These calculated values have been blurred a little, so none is exact

{"formula": "monoclinic ZrO2", "sg": "P21/c", "case": "C on O's site next to Ca on Zr's site", "xc": "approximate HSE06", "remark": "C_O(+6) may not be converged", "complex binding energy for (C_O-Ca_Zr)^4+ from C_O^6+ + Ca_Zr^2- (isolated defects minus complex) [eV]": 3.26}
{"formula": "monoclinic HfO2", "case": "lanthanum–nitrogen complex (La_Hf–N_O)", "xc": "approximate HSE06", "complex binding energy for n-type limit, E_F = E_c (isolated defects minus complex) [eV]": -0.81}
{"formula": "HfSiO4", "sg": "I41/amd", "case": "N on O's site next to interstitial H", "xc": "approximate HSE06", "remark": "N_O–H_i(-2) is lower with its parts further apart", "complex binding energy for (N_O-H_i)^2- from N_O^1- + H_i^1- (isolated defects minus complex) [eV]": -0.78}
{"formula": "diamond cubic Si", "sg": "Fd-3m", "case": "Al on Si's site next to interstitial Cr", "xc": "approximate HSE06", "complex binding energy for neutral defects (isolated defects minus complex) [eV]": 1.92}
{"formula": "HfZrO4", "sg": "Pc, #7", "case": "carbon–yttrium complex (C_O–Y_Zr), ordered mixed crystal", "xc": "approximate HSE06", "remark": "the host may rearrange around C_O–Y_Zr(+3); the host may rearrange around C_O(+4)", "complex binding energy for (C_O-Y_Zr)^3+ from C_O^4+ + Y_Zr^1- (isolated defects minus complex) [eV]": 0.32}
{"formula": "4H-SiC", "sg": "P63mc", "case": "Ge on Si's site next to interstitial O", "xc": "approximate HSE06", "complex binding energy for (Ge_Si-O_i)^2- from Ge_Si^0 + O_i^2- (isolated defects minus complex) [eV]": 0.24}
{"formula": "β-Ga2O3", "case": "aluminum–hafnium complex (Al_Ga–Hf_Ga)", "xc": "approximate HSE06", "complex binding energy for neutral defects (isolated defects minus complex) [eV]": -0.06}
{"formula": "low quartz (SiO2)", "case": "carbon–potassium complex (C_O–K_i)", "xc": "approximate HSE06", "complex binding energy for neutral defects (isolated defects minus complex) [eV]": 3.72}
{"formula": "hexagonal BN", "case": "nitrogen–vacancy complex (N_B–V_B)", "xc": "approximate HSE06", "remark": "N_B–v_B(+3) can rearrange into a lower defect; a lower state of N_B–v_B(+3) may be missing; N_B–v_B(+3) may not be converged; N_B(+2) may not be converged; v_B can rearrange into a lower defect", "complex binding energy for (N_B-V_B)^3+ from N_B^2+ + V_B^0 + h⁺ (isolated defects minus complex) [eV]": 3.66}
{"formula": "bixbyite In2O3", "case": "zinc–vacancy complex (Zn_In–V_O)", "xc": "approximate HSE06", "complex binding energy for n-type limit, E_F = E_c (isolated defects minus complex) [eV]": 1.5}
{"formula": "beta-Si3N4", "case": "silicon–titanium complex (Si_N–Ti_Si)", "xc": "approximate HSE06", "complex binding energy for neutral defects (isolated defects minus complex) [eV]": 1.68}
{"formula": "GaAs", "case": "silicon–tellurium complex (Si_As–Te_As)", "xc": "approximate HSE06", "complex binding energy for (Si_As-Te_As)^0 from Si_As^1- + Te_As^1+ (isolated defects minus complex) [eV]": 0.17}